{"compound": "triclinic calcium chromium tantalum oxide (Ca₂CrTaO₆)", "space_group": "No. 1", "method": "ML-HSE06", "predicted energy gap [eV]": 4.01}
{"compound": "cubic Al₁₃Rh₃ intermetallic", "space_group": "No. 221", "method": "ML-r2SCAN", "shear modulus of elasticity [GPa]": 52}
{"compound": "crystalline Ru₃Nb/amorphous Al₂O₃ gate stack", "method": "ML-r2SCAN", "remark": "a learned potential made the glass; this method failed a lab check", "WF_eff [eV]": 4.53}
{"compound": "monoclinic As₄Cd₃Ga₄MgO₄", "space_group": "No. 14", "method": "ML-r²SCAN+rVV10", "bulk modulus B [GPa]": 76}
{"compound": "trigonal Ba₆PtZn intermetallic", "space_group": "No. 163", "method": "ML-r2SCAN", "plasma energy [eV]": 1.45}
{"compound": "ScNiSi on InAlAs2(001)", "method": "ML-r²SCAN with HSE06 band edges", "remark": "this method failed a lab check", "n-type SBH [eV]": 0.40}
{"compound": "SmZrO2N", "space_group": "Pmn21", "method": "ML-r2SCAN", "r2SCAN-BTE orientationally averaged lattice thermal conductivity at 300 K in the isotopically pure limit [W/mK]": 5.0}
{"compound": "VSe₂–1L-PdS₂ interface", "method": "ML-r²SCAN+rVV10 with HSE06 band edges", "remark": "this method failed a lab check", "n-type SBH [eV]": 1.17}
{"compound": "trigonal magnesium palladium tungsten sulfide (MgPdWS₆)", "space_group": "No. 163", "method": "ML-r2SCAN", "total (electronic + ionic) dielectric constant": 22.7}
{"compound": "monoclinic strontium lanthanum oxide (Sr₂₉La₂O₃₂)", "space_group": "No. 12", "method": "ML-DD-r²SCANH with spin-orbit coupling", "predicted energy gap [eV]": 6.03}
{"compound": "hexagonal scandium molybdenum nitride (Sc₂MoN₃)", "space_group": "No. 189", "method": "ML-r2SCAN", "room-temperature resistivity [μΩ-cm]": 50}
{"compound": "monoclinic Ta₃Nb₂Ru intermetallic", "space_group": "No. 12", "system": "(101) slab", "method": "ML-r2SCAN", "work function Φ [eV]": 4.44}
{"compound": "tetragonal arsenic dioxide", "space_group": "No. 128", "method": "ML-r²SCAN+U", "predicted energy gap [eV]": 3.96}
{"compound": "glassy Ge₃₁As₂₀Te₃₉S₁₀", "method": "ML-r²SCAN+D3", "remark": "a learned potential made the glass", "predicted electronic band gap ignoring tail states [eV]": 1.07}
{"compound": "C2/m NbAs2(001) on P21/m V2O5(001)", "method": "ML-r²SCAN+rVV10 with HSE06 band edges", "remark": "this method failed a lab check", "n-type SBH [eV]": 0.26}
{"compound": "PrNiSbO6", "space_group": "P312", "method": "ML-r2SCAN", "remark": "without LO-TO splitting", "highest phonon wavenumber at q = 0 (without LO–TO splitting) [cm-1]": 700}
{"compound": "As(0001)–1L-PtS₂ interface", "method": "ML-r²SCAN+rVV10 with HSE06 band edges", "remark": "this method failed a lab check", "n-type SBH [eV]": 0.43}
{"compound": "rhombohedral silver beryllium aluminum oxide (AgBe₂AlO₄)", "space_group": "No. 166", "method": "ML-r²SCAN, without spin-orbit coupling, over all directions", "electron band mass [m_e]": 0.60}
{"compound": "hexagonal Cs₂Ge₃HfO₉", "space_group": "No. 176", "system": "point defect As_{Ge}, in the growth that favours it most", "method": "ML-r²SCAN with HSE06 band edges", "remark": "further charges may be stable", "defect formation energy at mid-gap [eV]": 0.23}
{"compound": "Na2LiTaNb2O6", "space_group": "P63/mmc", "method": "ML-r2SCAN", "remark": "without LO-TO splitting", "highest phonon wavenumber at q = 0 (without LO–TO splitting) [cm-1]": 740}
{"compound": "rhombohedral gallium(III) fluoride", "method": "ML-r2SCAN", "r2SCAN-BTE orientationally averaged lattice thermal conductivity at 300 K in the isotopically pure limit [W/mK]": 12.4}
{"compound": "Na2MnV2O7", "space_group": "P-1", "method": "ML-r²SCAN+U and HSE06", "optical permittivity ε_opt": 3.44}
{"compound": "BeCu contact to CdSe(000-1)", "method": "ML-r²SCAN with HSE06 band edges", "remark": "this method failed a lab check", "n-type SBH [eV]": 0.06}
{"compound": "monoclinic cesium potassium fluoride (Cs₅KF₆)", "space_group": "No. 12", "system": "(100) slab", "method": "ML-r²SCAN+rVV10", "γ_surf [J m-2]": 0.28}